Neural-network predictions for known or invented materials (not first-principles results).

According to ML-r2SCAN, Sn₈ON₁₀ in R-3m, No. 166 has an ion-clamped dielectric constant (r²SCAN) of 6.81.

At the ML-r2SCAN+rVV10 with HSE06 band edges level, R-3 BaSnF₆(11-20) with a F-43m BN(110) overlayer shows an Ev(film) - Ev(substrate) of 4.31 eV.

According to ML-r2SCAN, TiCdAg₂Te₄ in I-42m, No. 121 has a shear modulus of 10.2 GPa.

At the ML-r2SCAN level, a RhCa gate electrode on Al₂O₃ (remark: a learned potential made the glass; this method failed a lab check) shows a gate electrode EWF of 3.33 eV.